# Neural-network predictions for real and hypothetical materials (not simulated directly)

PbHfO3/BaxPb1−xTiO3 (x = 0.5) heterostructure grown on LaScO3(001); an ML model of a dielectric-dependent hybrid+SOC (remark: this method failed a lab check); ΔE_v (PbHfO3 relative to Ba0.5Pb0.5TiO3) 0.08 eV
β-Al1.5In0.5O3/β-Al0.5In0.25Ga1.25O3 on β-Ga2O3(001); an ML model of a dielectric-dependent hybrid+SOC (remark: this method failed a lab check); ΔE_v (β-Al1.5In0.5O3 relative to β-Al0.5In0.25Ga1.25O3) -0.34 eV
LaAl0.5Lu0.5O3/LaInO3 on Ba0.5Pb0.5Zr0.5Ti0.5O3(001); an ML model of a dielectric-dependent hybrid+SOC (remark: this method failed a lab check); ΔE_v (LaAl0.5Lu0.5O3 relative to LaInO3) 0.10 eV
β-AlGaO3/β-Al0.5In0.25Ga1.25O3 heterostructure grown on β-AlGaO3(010); an ML model of a dielectric-dependent hybrid+SOC (remark: this method failed a lab check); ΔE_v (β-AlGaO3 relative to β-Al0.5In0.25Ga1.25O3) -0.16 eV
SrZrO3/PbSnO3 heterostructure grown on LaGaO3(001); an ML model of a dielectric-dependent hybrid+SOC (remark: this method failed a lab check); ΔE_v (SrZrO3 relative to PbSnO3) -0.94 eV
SrZrO3/PbSnO3 heterostructure grown on BaSnO3(001); an ML model of a dielectric-dependent hybrid+SOC (remark: this method failed a lab check); ΔE_v (SrZrO3 relative to PbSnO3) -0.94 eV
β-(AlxIn1−x)2O3 (x = 0.75)/β-Al0.25In0.25Ga1.5O3 heterostructure grown on β-Al0.5In0.25Ga1.25O3(−201); an ML model of a dielectric-dependent hybrid+SOC (remark: this method failed a lab check); ΔE_v (β-Al1.5In0.5O3 relative to β-Al0.25In0.25Ga1.5O3) -0.19 eV
β-AlxIn1−xGaO3 (x = 0.75)/β-(AlxGa1−x)2O3 (x = 0.25) heterostructure grown on β-Ga2O3(010); an ML model of a dielectric-dependent hybrid+SOC (remark: this method failed a lab check); ΔE_v (β-Al0.75In0.25GaO3 relative to β-Al0.5Ga1.5O3) -0.06 eV
BaRuO3/KTaO3 on PbZr0.75Ti0.25O3(001); an ML model of a dielectric-dependent hybrid+SOC (remark: this method failed a lab check); ΔE_v (BaRuO3 relative to KTaO3) 0.08 eV
PbHf0.25Ti0.75O3/LaAl0.75Y0.25O3 on Ca0.5Pb0.5Zr0.5Ge0.5O3(001); an ML model of a dielectric-dependent hybrid+SOC (remark: this method failed a lab check); ΔE_v (PbHf0.25Ti0.75O3 relative to LaAl0.75Y0.25O3) 1.04 eV
β-Al1.5In0.5O3/β-Ga2O3 on β-Al0.5Ga1.5O3(001); an ML model of a dielectric-dependent hybrid+SOC (remark: this method failed a lab check); ΔE_v (β-Al1.5In0.5O3 relative to β-Ga2O3) -0.21 eV
SrHfxSn1−xO3 (x = 0.5)/BaTiO3 heterostructure grown on BaSnO3(001); an ML model of a dielectric-dependent hybrid+SOC (remark: this method failed a lab check); ΔE_v (SrHf0.5Sn0.5O3 relative to BaTiO3) -0.94 eV
KNbO3/SrZrxHf1−xO3 (x = 0.75) heterostructure grown on AgTaO3(001); an ML model of a dielectric-dependent hybrid+SOC (remark: this method failed a lab check); ΔE_v (KNbO3 relative to SrZr0.75Hf0.25O3) 0.36 eV
NaTaO3/BaTiO3 heterostructure grown on PbTiO3(001); an ML model of a dielectric-dependent hybrid+SOC (remark: this method failed a lab check); ΔE_v (NaTaO3 relative to BaTiO3) -0.53 eV
β-Al0.25Sc0.25Ga1.5O3/β-(AlxGa1−x)2O3 (x = 0.25) heterostructure grown on β-Al1.25Ga0.75O3(−201); an ML model of a dielectric-dependent hybrid+SOC (remark: this method failed a lab check); ΔE_v (β-Al0.25Sc0.25Ga1.5O3 relative to β-Al0.5Ga1.5O3) 0.02 eV
β-AlxIn1−xGaO3 (x = 0.5)/β-(AlxGa1−x)2O3 (x = 0.125) heterostructure grown on β-Al0.5Ga1.5O3(001); an ML model of a dielectric-dependent hybrid+SOC (remark: this method failed a lab check); ΔE_v (β-Al0.5In0.5GaO3 relative to β-Al0.25Ga1.75O3) 0.28 eV